ML-r²SCAN predicts that amorphous Ni81Zr13Fe6 (remark: a learned potential made the glass) has a mass density of 8.62 g cm⁻³.
an ML model of the study of adsorption in HSE06 (starting from r2SCAN+rVV10's structures) predicts that the (100) surface of PdSe2 (Pa-3) has a HSE06 adsorption energy of HCOO of -0.01 eV.
ML-r²SCAN predicts that tetragonal BaY2Ga2 (P4/mbm, #127) has an estimated bandgap energy of 0.00 eV.
ML-r2SCAN+rVV10 predicts that 1L phosphorene supported on VSe2 has a W_ad (unrelaxed) of 0.32 J/m².
ML-HSE06+SOC predicts that the interface of Ga0.5In0.5As with AlSb0.5625As0.4375, coherently strained to (001)-oriented In0.9375Al0.0625P (remark: this method failed a lab check) has a valence-band offset (In0.5Ga0.5As minus AlAs0.4375Sb0.5625) of -0.06 eV.
ML-r2SCAN+rVV10 predicts that the (100) surface of Ti2ReMn (Fm-3m) has a workfunction of 3.73 eV.
ML-r2SCAN+U gives triclinic Fe5Ni3Mn2O10 (P-1, #2) a shear modulus G of 74 GPa.
ML-r²SCAN predicts that orthorhombic Mn2BeBi (Pmm2, #25) has an estimated bandgap energy of 0.00 eV.
ML-r2SCAN+rVV10 with HSE06 band edges gives an Er dopant on a La site in hexagonal La3CuSnSe7 (P63, #173) (remark: further charges may be stable; 4f levels left out) a donor level (+1/0) above E_v of 0.04 eV.
ML-RPBE predicts that tetragonal NbGeAs (001) (P4/nmm, #129) has an OH adsorption energy using the revised PBE functional of Hammer, Hansen and Nørskov of 0.46 eV.
ML-r²SCAN gives Zr2AuZn3Ag4 (P-4m2) a shear modulus G of 28.1 GPa.
ML-r²SCAN gives hexagonal AlPt7 (P-6m2, #187) an α_V/3 at 300 K of 9.7 ×10⁻⁶ K⁻¹.
ML-r²SCAN predicts that rhombohedral CdTiO3 (cadmium titanium oxide) (R3c, #161) has a static relative permittivity of 40.9.
ML-r2SCAN+rVV10 with HSE06 band edges gives 1L MoSSe (S side down) supported on RhTe2 (remark: this method failed a lab check) a barrier height Φ_Bn of 0.59 eV.
ML-r2SCAN+rVV10 with HSE06 band edges gives the Co(0001)/scheelite-type SrMoO4(001) interface a barrier height Φ_Bn of 0.98 eV.
ML-r²SCAN predicts that La15TcO16Se4S8 (Pm) has a conduction-band effective mass of 4.6 m_0.